Crystal	Symmetry	Theory	Interband contribution to ε2 at 5 eV
CuSnTe4	C2/m	ML-r2SCAN+rVV10	4.52
Ir6Pt	C2/m	ML-r2SCAN	5.46
Co3PdSb8	P2/m	ML-r2SCAN	8.30
Sc7Al3Pd2PtRh3	Cm	ML-r2SCAN	10.1